Estimated by a model fitted to DFT

| crystal | space group | system | theory | result |
|---|---|---|---|---|
| zinc-blende GaAs | F-43m | Se on As's site next to interstitial Cl | ML-estimated HSE | complex binding energy (positive = bound) for Se_As^+ + Cl_i^+ → (Se_As-Cl_i)^2+ -0.15 eV |
| cubic Y2O3 | Ia-3 | F on O's site next to Li on Y's site | estimated HSE | complex binding energy (positive = bound) for F_O^+ + Li_Y^2- → (F_O-Li_Y)^- 1.11 eV |
| 2H-MoS2 | P6_3/mmc | Y_Mo-Cl_S complex | estimated HSE | complex binding energy (positive = bound) for neutral defects 1.9 eV |
| GaN | - | Ti_Ga-Ca_Ga complex | ML-predicted HSE | complex binding energy (positive = bound) for neutral defects 3.1 eV |
| sinoite (Si2N2O) | - | W_Si-Ga_N complex | ML-predicted HSE | complex binding energy (positive = bound) for Fermi energy at the valence band edge -0.78 eV |
| AlAs | - | W_Al-Re_Al complex | ML-estimated HSE | complex binding energy (positive = bound) for neutral defects 0.5 eV |
| InGaZnO4 | P2/m | Sr_In-Ge_In complex, chemically ordered alloy | ML-HSE | complex binding energy (positive = bound) for Ge_In^+ + Sr_In^- → (Ge_In-Sr_In)^0 0.53 eV |
| polar orthorhombic HfO2 | Pca2_1 | Na_Hf-Lu_Hf complex | ML-predicted HSE | complex binding energy (positive = bound) for Fermi level at the host's own trapped hole's level 0.55 eV |
| cubic BAs | F-43m | Mn_i-La_B complex | ML-HSE | complex binding energy (positive = bound) for neutral defects 0.22 eV |
| bixbyite In2O3 | Ia-3 | K_i-V_O complex | ML-HSE | complex binding energy (positive = bound) for neutral defects -0.03 eV |
| c-BN | - | Li_i-C_N complex | estimated HSE | complex binding energy (positive = bound) for Fermi energy at mid-gap 1.26 eV |
| fluorite CeO2 | - | Zr_Ce-P_O complex | ML-estimated HSE | complex binding energy (positive = bound) for neutral defects 0.75 eV |
| bixbyite Sc2O3 | - | Mn_i-Ga_Sc complex | ML-estimated HSE | complex binding energy (positive = bound) for Ga_Sc^0 + Mn_i^+ → (Ga_Sc-Mn_i)^+ 0.61 eV |
| α-quartz SiO2 | P3221 | B on Si's site next to a vacancy of Si | ML-predicted HSE | complex binding energy (positive = bound) for B_Si^- + V_Si^- → (B_Si-V_Si)^2- 0.37 eV |
| 4H-SiC | - | H_i-Sc_Si complex | surrogate HSE | complex binding energy (positive = bound) for Fermi energy at the conduction band edge -0.02 eV |
| alpha-SnO | - | V_O-La_Sn complex | surrogate HSE | complex binding energy (positive = bound) for La_Sn^- + V_O^+ → (La_Sn-V_O)^0 0.6 eV |
| hexagonal La2O3 | P-3m1 | In_La-C_O complex | surrogate HSE | complex binding energy (positive = bound) for C_O^2- + In_La^0 → (C_O-In_La)^2- 0.89 eV |
| wurtzite ZnO | P63mc | C on O's site next to a vacancy of O | surrogate HSE | complex binding energy (positive = bound) for Fermi energy at mid-gap 0.38 eV |
| monoclinic ZrO2 | - | Lu_Zr-Cl_O complex | ML-estimated HSE | complex binding energy (positive = bound) for Cl_O^+ + Lu_Zr^- → (Cl_O-Lu_Zr)^0 0.48 eV |
| Ge | - | K_i-Cl_i complex | surrogate HSE | complex binding energy (positive = bound) for neutral defects 0.41 eV |
| alpha-Al2O3 | R-3c | Fe on Al's site next to a vacancy of Al | ML-HSE | complex binding energy (positive = bound) for Fe_Al^- + V_Al^3- → (Fe_Al-V_Al)^4- -0.97 eV |
| zircon-type HfSiO4 | - | V_O-Nb_Si complex | ML-HSE | complex binding energy (positive = bound) for Nb_Si^- + V_O^- → (Nb_Si-V_O)^2- 2.25 eV |
| AlN | - | Mn_Al-As_N complex | ML-predicted HSE | complex binding energy (positive = bound) for As_N^0 + Mn_Al^+ → (As_N-Mn_Al)^+ 1.36 eV |
| Si | - | Zr_Si-Pt_Si complex | estimated HSE | complex binding energy (positive = bound) for Pt_Si^+ + Zr_Si^0 → (Pt_Si-Zr_Si)^+ 0.54 eV |
| 2H-WS2 | - | Y_W-Ca_W complex | ML-predicted HSE | complex binding energy (positive = bound) for Ca_W^2- + Y_W^- → (Ca_W-Y_W)^3- -0.59 eV |
| HfZrO4 | Pc | F_i-Si_Hf complex, chemically ordered alloy | ML-predicted HSE | complex binding energy (positive = bound) for neutral defects 0.82 eV |
| beta-Si3N4 | - | pair made of a vanadium interstitial and nitrogen on the silicon site | ML-predicted HSE | complex binding energy (positive = bound) for N_Si^3- + vanadium_i^0 → (N_Si-vanadium_i)^3- 4.84 eV |
| rutile GeO2 | P42/mnm | interstitial Li next to interstitial vanadium (V, which isn't a vacancy) | ML-estimated HSE | complex binding energy (positive = bound) for Li_i^+ + vanadium_i^3+ → (Li_i-vanadium_i)^4+ -0.72 eV |
| beta-Ga2O3 | - | Sb_Ga-Cl_O complex | ML-estimated HSE | complex binding energy (positive = bound) for neutral defects 0.05 eV |
| InP | - | Sb_In-Nb_In complex | ML-HSE | complex binding energy (positive = bound) for Nb_In^+ + Sb_In^+ → (Nb_In-Sb_In)^2+ 0.1 eV |
| Cu2O | Pn-3m | Cl on O's site next to La on Cu's site | surrogate HSE | complex binding energy (positive = bound) for neutral defects 1.02 eV |
| C | Fd-3m | Se on C's site next to Sn on C's site | ML-estimated HSE | complex binding energy (positive = bound) for Se_C^2+ + Sn_C^0 → (Se_C-Sn_C)^2+ -1.62 eV |